# Machine-learning estimates for materials that may not exist (not first-principles results)

Task: estimate the ML-r2SCAN result for MgInSn3 [Cmmm].
Answer: states at the Fermi level 0.44 per eV per atom